# Machine-learning estimates for materials that may not exist (not simulated directly)

| compound | space group | method | predicted Eg^dir [eV] |
|---|---|---|---|
| Sr3Mn2Si4O14 | C2/c | ML-HSE06 hybrid DFT | 3.7 |
| rhombohedral lithium indium phosphate | - | ML-HSE06 hybrid DFT | 5.9 |